Within ML-r2SCAN with HSE06's shift, amorphous (SiO₂)₀.₅₂(ZrO₂)₀.₂₆(ZnO)₀.₂₂ (remark: a learned potential made the glass; this method failed a lab check) is found to have a predicted E_Tauc of 5.62 eV.
amorphous Hf74Ni16Si10 oxide was studied in ML-r2SCAN with HSE06's shift (remark: a learned potential made the glass; this method failed a lab check), where its predicted E_Tauc equals 4.99 eV.
Within ML-r2SCAN with HSE06's shift, amorphous Ge₃₇Te₂₀Se₄₃ (remark: a learned potential made the glass; this method failed a lab check) is found to have a predicted E_Tauc of 0.92 eV.
amorphous Si₂₇Sb₃₆Se₃₇ was studied in ML-r2SCAN with HSE06's shift (remark: a learned potential made the glass; this method failed a lab check), where its predicted E_Tauc equals 0.82 eV.
amorphous Hf51Zr25Si24 oxide was studied in ML-r2SCAN with HSE06's shift (remark: a learned potential made the glass; this method failed a lab check), where its predicted E_Tauc equals 5.47 eV.
Within ML-r2SCAN with HSE06's shift, amorphous (Bi₂O₃)₀.₄₄₉(TeO₂)₀.₅₅₁ (remark: a learned potential made the glass; this method failed a lab check) is found to have a predicted E_Tauc of 3.40 eV.
Within ML-r2SCAN with HSE06's shift, amorphous (TiO₂)₀.₄₅₂(Nb₂O₅)₀.₁₉(SiO₂)₀.₃₅₇ (remark: a learned potential made the glass; this method failed a lab check) is found to have a predicted E_Tauc of 4.31 eV.
amorphous Si88Ba12 oxynitride with 48% N was studied in ML-r2SCAN with HSE06's shift (remark: a learned potential made the glass; this method failed a lab check), where its predicted E_Tauc equals 4.95 eV.
Within ML-r2SCAN with HSE06's shift, amorphous Zr₁₃Ag₆Te₅₇S₂₄ (remark: a learned potential made the glass; this method failed a lab check) is found to have a predicted E_Tauc of 0.65 eV.
amorphous (B₂O₃)₀.₃₁₆(ZnO)₀.₄₉₆(Na₂O)₀.₁₈₈ was studied in ML-r2SCAN with HSE06's shift (remark: a learned potential made the glass; this method failed a lab check), where its predicted E_Tauc equals 4.23 eV.
amorphous (SiO₂)₀.₅₆₁(Al₂O₃)₀.₁₇(SrO)₀.₁₄(TiO₂)₀.₁₂₉ was studied in ML-r2SCAN with HSE06's shift (remark: a learned potential made the glass; this method failed a lab check), where its predicted E_Tauc equals 4.67 eV.
amorphous (ZnO)₀.₃₁₅(WO₃)₀.₂₈₁(SnO₂)₀.₂₈₁(In₂O₃)₀.₁₂₄ was studied in ML-r2SCAN with HSE06's shift (remark: a learned potential made the glass; this method failed a lab check), where its predicted E_Tauc equals 3.53 eV.
Within ML-r2SCAN with HSE06's shift, amorphous Si₀.₆₂Al₀.₃Y₀.₀₈O₀.₉₀₅N₀.₆₀₃ (remark: a learned potential made the glass; this method failed a lab check) is found to have a predicted E_Tauc of 5.05 eV.
Within ML-r2SCAN with HSE06's shift, amorphous (Al₂O₃)₀.₆₈₆(B₂O₃)₀.₂₁₉(TiO₂)₀.₀₉₅ (remark: a learned potential made the glass; this method failed a lab check) is found to have a predicted E_Tauc of 4.30 eV.
Within ML-r2SCAN with HSE06's shift, amorphous Ge₁₅Se₅₈S₂₇ (remark: a learned potential made the glass; this method failed a lab check) is found to have a predicted E_Tauc of 1.88 eV.
amorphous Al56Pt22Ti14Zr8 oxide was studied in ML-r2SCAN with HSE06's shift (remark: a learned potential made the glass; this method failed a lab check), where its predicted E_Tauc equals 4.13 eV.
Within ML-r2SCAN with HSE06's shift, amorphous Al₀.₆Si₀.₄O₀.₂₅₆N₀.₉₆₃ (remark: a learned potential made the glass; this method failed a lab check) is found to have a predicted E_Tauc of 4.45 eV.
amorphous Sn₄₄Ge₁₃Te₄₃ was studied in ML-r2SCAN with HSE06's shift (remark: a learned potential made the glass; this method failed a lab check), where its predicted E_Tauc equals 0.28 eV.
Within ML-r2SCAN with HSE06's shift, amorphous (SiO₂)₀.₇₂₅(B₂O₃)₀.₀₉₉(ZrO₂)₀.₁₇₆ (remark: a learned potential made the glass; this method failed a lab check) is found to have a predicted E_Tauc of 6.10 eV.
glassy La₀.₅₄Si₀.₃₄Zr₀.₁₂O₁.₇₃ was studied in ML-r2SCAN with HSE06's shift (remark: a learned potential made the glass; this method failed a lab check), where its predicted E_Tauc equals 5.70 eV.
Within ML-r2SCAN with HSE06's shift, amorphous B43Si36La13P8 oxide (remark: a learned potential made the glass; this method failed a lab check) is found to have a predicted E_Tauc of 6.80 eV.
amorphous Zr51Ba49 oxide was studied in ML-r2SCAN with HSE06's shift (remark: a learned potential made the glass; this method failed a lab check), where its predicted E_Tauc equals 5.09 eV.
Within ML-r2SCAN with HSE06's shift, amorphous (ZrO₂)₀.₉₁(SiO₂)₀.₀₉ (remark: a learned potential made the glass; this method failed a lab check) is found to have a predicted E_Tauc of 5.13 eV.
amorphous Si₀.₉₄Ti₀.₀₆O₀.₂₅₅N₁.₁₆₃ was studied in ML-r2SCAN with HSE06's shift (remark: a learned potential made the glass; this method failed a lab check), where its predicted E_Tauc equals 3.51 eV.
Within ML-r2SCAN with HSE06's shift, amorphous Ge27Sb8Se65 (remark: a learned potential made the glass; this method failed a lab check) is found to have a predicted E_Tauc of 1.61 eV.
Within ML-r2SCAN with HSE06's shift, amorphous (ZrO₂)₀.₇₅₈(La₂O₃)₀.₁₅₅(Bi₂O₃)₀.₀₈₇ (remark: a learned potential made the glass; this method failed a lab check) is found to have a predicted E_Tauc of 4.24 eV.
amorphous (Al₂O₃)₀.₅₈₇(SiO₂)₀.₃₁₇(ZrO₂)₀.₀₉₅ was studied in ML-r2SCAN with HSE06's shift (remark: a learned potential made the glass; this method failed a lab check), where its predicted E_Tauc equals 5.78 eV.
Within ML-r2SCAN with HSE06's shift, amorphous Ge₁₉Sb₂₈Se₅₃ (remark: a learned potential made the glass; this method failed a lab check) is found to have a predicted E_Tauc of 1.01 eV.
amorphous (HfO₂)₀.₇₄₆(SiO₂)₀.₂₁₈(Na₂O)₀.₀₃₆ was studied in ML-r2SCAN with HSE06's shift (remark: a learned potential made the glass; this method failed a lab check), where its predicted E_Tauc equals 5.70 eV.
Within ML-r2SCAN with HSE06's shift, amorphous N76Si24 oxynitride with 16% N (remark: a learned potential made the glass; this method failed a lab check) is found to have a predicted E_Tauc of 4.26 eV.
amorphous In₄₂As₅₈ was studied in ML-r2SCAN with HSE06's shift (remark: a learned potential made the glass; this method failed a lab check), where its predicted E_Tauc equals 0.70 eV.
amorphous (TiO₂)₀.₈₁₇(Nb₂O₅)₀.₁₈₃ was studied in ML-r2SCAN with HSE06's shift (remark: a learned potential made the glass; this method failed a lab check), where its predicted E_Tauc equals 4.04 eV.